Machine-learning estimates for possibly hypothetical materials.

Formula & Space group & Case & Functional & Remark & Result \\
\hline
AlSb & P63mc & Hf on Sb's site & ML-r²SCAN+rVV10 with HSE06 band edges & further charges may be stable & E(0/1-) - E$_{VBM}$ 0.43 eV \\
niobium iron antimonide (110) (F$\bar{4}$3m) grown on Ca$_2$ZnN$_2$(001) (I4/mmm) & - & - & ML-r²SCAN+rVV10 with HSE06 band edges & - & barrier height for holes going from NbFeSb to Ca$_2$ZnN$_2$ 0.29 eV \\
(001)-oriented KIrTe$_3$ surface & P2$_1$/m, No. 11 & - & ML-r²SCAN+rVV10 & - & work function φ 2.35 eV \\
(21$\bar{3}$0)-oriented Sc$_3$RuPd$_2$Ga$_3$ surface & P$\bar{6}$2m, No. 189 & - & ML-GGA-PBEsol & - & specific surface energy 1.61 J/m² \\
C20H18MnN6O10 & P-1 & - & ML-r²SCAN+rVV10 & - & effective mass of holes 26.8 m0 \\
Nb$_{26.8}$Ti$_2$O$_{71.1}$ glass & - & - & ML-r²SCAN+rVV10 & a learned potential made the glass & formation energy relative to the pure elements -2.86 eV per atom \\
Li$_2$PbSiSe$_3$S & P$\bar{4}$2m, No. 111 & for T = 300 K & ML-r²SCAN & - & κ$_{lat}$ without phonon-isotope scattering 0.95 W m-1 K-1 \\
LiMn6Sn3SbO20 & P-1 & - & ML-HSE06 & - & estimated energy band gap 2.12 eV \\
GeSiSeS glass (atomic ratio Ge:Si:Se:S = 25:26:28:21) & - & - & ML-r²SCAN+rVV10 & a learned potential made the glass & formation energy relative to the pure elements -0.25 eV per atom \\
InRh$_3$Si$_2$ & P6/mmm, No. 191 & - & ML-r²SCAN & - & bare plasma frequency ω$_{pl}$ 5.38 eV \\
CaMgTiO$_4$ & Pnma, No. 62 & Mg vacancy migration, ion charge: 2, path: the easiest & ML-r²SCAN on a learned potential's paths & - & migration energy ΔE$_m$ 1.20 eV \\
Pd$_3$Sc$_2$S$_6$ & Im$\bar{3}$m, No. 229 & Co$_\text{Pd}$, at the allowed chemical potentials that minimize its formation energy & ML-r²SCAN with HSE06 band edges & further charges may be stable & formation energy (E$_F$ = E$_g$/2) 0.32 eV \\
Tl$_2$ZnTeSe & Cmc2$_1$, No. 36 & - & ML-r²SCAN and r²SCAN+rVV10 & - & ε(0) 26.2 \\
(10$\bar{1}$2)-oriented Ti$_7$SnNb$_4$O$_{26}$ surface & P$\bar{3}$m1, No. 164 & from the bulk band edges & ML-r²SCAN & - & ionization energy 7.58 eV \\
palladium(111) on top of dimolybdenum carbide (111) & - & - & ML-r²SCAN+rVV10 & this method failed a lab check & work of separation 3.87 J/m² \\
(010)-oriented SnB$_3$O$_6$ surface & P2, No. 3 & from the bulk band edges & ML-r²SCAN & - & ionization energy 7.04 eV \\
Pd$_5$Cu$_2$Bi & I4/mmm, No. 139 & - & ML-r²SCAN & - & bare plasma frequency ω$_{pl}$ 3.95 eV \\
C10H26Br2N6NiO8 & P-1 & - & ML-r²SCAN+rVV10 & - & effective mass of electrons 18.5 m0 \\
strontium stannate/yttrium indium oxide heterojunction (substrate: Sr$_{0.5}$Pb$_{0.5}$ZrO$_3$(001)) & - & - & an ML model of a dielectric-dependent hybrid + SOC & this method failed a lab check & barrier height for electrons going from SrSnO$_3$ to YInO$_3$ 1.33 eV \\
InTe glass (atomic ratio In:Te = 46:54) & - & - & ML-r²SCAN+rVV10 & a learned potential made the glass & formation energy relative to the pure elements -0.31 eV per atom \\
MgMnBr4 & Cmcm & - & ML-r²SCAN & - & direction-averaged phonon thermal conductivity of the isotopically pure crystal at 300 K from the Boltzmann transport equation with r2SCAN 1.62 W m-1 K-1 \\
barium stannate/calcium zirconate heterojunction (substrate: KNbO$_3$(001)) & - & - & an ML model of a dielectric-dependent hybrid + SOC & this method failed a lab check & barrier height for holes going from BaSnO$_3$ to CaZrO$_3$ -0.23 eV \\
Ag3CuIn2Ga2Te8 & P-1 & temperature: 300 & ML-r²SCAN+rVV10 & - & direction-averaged phonon thermal conductivity of the isotopically pure crystal at 300 K from the Boltzmann transport equation with r2SCAN 1.60 W m-1 K-1 \\
TiSn$_3$O$_8$ & Immm, No. 71 & Ta$_\text{Ti}$, at the allowed chemical potentials that minimize its formation energy & ML-r²SCAN with HSE06 band edges & further charges may be stable & formation energy (E$_F$ = E$_g$/2) -0.89 eV \\
AlPd9Ga2 & P4/mmm & - & ML-r²SCAN & - & bare plasma frequency ω$_{pl}$ 4.25 eV \\
Hf$_6$V$_3$Pb$_4$C$_6$ & P$\bar{3}$m1, No. 164 & - & ML-r²SCAN & - & bulk modulus 111 GPa \\
MnFeNiSi & I-4m2 & (111) surface & ML-r²SCAN & - & H adsorption energy (r2SCAN) -0.78 eV \\
Y$_6$VNi$_4$Mo$_5$Au$_2$ & P4/nmm, No. 129 & - & ML-r²SCAN & - & ΔE$_f$ -0.28 eV per atom \\
Sc2GaRe2NiN2 & P4/nmm & (001) surface & an ML model of the study of adsorption in HSE06 (starting from r²SCAN's structures) & - & adsorption energy E$_{ads}$ of H at the HSE06 level -0.07 eV \\
Si$_{18.1}$Pb$_{11.6}$Nb$_{6.5}$O$_{63.9}$ glass & - & - & ML-r²SCAN+rVV10 & a learned potential made the glass & density 4.72 g/cm^3 \\
(0001)-oriented LaNi$_3$B$_2$ surface & P6/mmm, No. 191 & - & ML-r²SCAN & - & work function φ 2.73 eV \\
Na$_2$KMnBr$_6$ & P1, No. 1 & - & ML-HSE06 & - & estimated energy band gap 1.03 eV \\